# Values estimated by a neural network

When Al1 Co1 Ge9 Ni7 Y2 [P21/c, No. 14] is calculated with ML-r²SCAN, the predicted electronic band gap is 0.00 eV.